Co₆₈Zr₂B₃₀ metallic glass (at.%) was studied in ML-r2SCAN (remark: a learned potential made the glass), where its mass density (ρ) equals 8.04 g/cm3.

Within ML-r2SCAN, Cr₃Ni₂N (P4₁32) is found to have a B0 of 190 GPa.

Within ML-r2SCAN, a crystalline ZrPd electrode on amorphous silica (remark: a learned potential made the glass) is found to have an unrelaxed W_sep of 2.46 J/m².

Within ML-r2SCAN+rVV10, KAgH2 (P21/m) is found to have a valence-band hole effective mass of 0.98 m0.

Na₂CdGe₂S₆ (Cc) was studied in ML-r2SCAN, where its Tr(κL)/3 of the isotopically pure material at 300 K (BTE, r2SCAN functional) equals 0.65 W/mK.

Within ML-r2SCAN, Rb₂Si₂S₅ (C2/c) is found to have an E_form of -1.18 eV per atom.

Within ML-r2SCAN+rVV10, Sr3Te2Se2O11 (C2) is found to have an E_form of -1.91 eV per atom.

Ti₆V₁₂Cu₃O₂₉ (Pm) was studied in ML-r2SCAN+U (remark: without LO-TO splitting), where its maximum zone-center phonon frequency (no LO-TO splitting) equals 707 cm-1.

Fr vacancy in C6H4FrNO3 (P21/c) was studied in ML-r2SCAN+rVV10 with HSE06 band edges (remark: further charges may be stable), where its (0/-) charge transition level above the VBM equals 1.32 eV.

A dilute Cu solute in face-centered cubic gold was studied in ML-r2SCAN, where its heat of solution with respect to the pure elemental solute equals 0.02 eV.

Within ML-r2SCAN+rVV10, a-(SiO₂)₀.₄₇₃(Ta₂O₅)₀.₂₁₂(HfO₂)₀.₃₁₅ (remark: a learned potential made the glass) is found to have an E_form of -3.14 eV per atom.

A Pm-for-Ca substitution in Ca₃Sn₂O₇ (Cmc2₁) was studied in an ML model of the study of a defect (r2SCAN, against HSE06's band edges, with one trapped carrier's self-interaction removed) (remark: further charges may be stable), where its mid-gap defect formation energy in the most favourable chemical-potential limit equals -0.99 eV.